Properties predicted by machine learning for real and hypothetical materials (not first-principles results):

We ran ML-DFT-r2SCAN on Ti₄Cu₂Te₈O₂₅ (P2₁/c) and found that its bulk modulus is 48 GPa. When C₇H₃BaNO₄ (P4̄2m) is calculated with ML-r²SCAN+rVV10, the estimated band gap is 3.3 eV. When amorphous As28Se29Te43 is calculated with ML-r²SCAN+D3 (remark: a learned potential made the glass), the formation energy is 0.1 eV/atom. We ran ML-r²SCAN with hybrid band edges on the a-Ge₀.₉In₀.₁O₁.₉₅/3C-SiC interface (remark: a learned potential made the glass; this method failed a lab check) and found that its electron barrier is 0.3 eV.